Formula; Space group; Method; Electron effective mass [m_e]
triclinic Ir2Pu2Sr3BaO12; #2; ML-r²SCAN; 7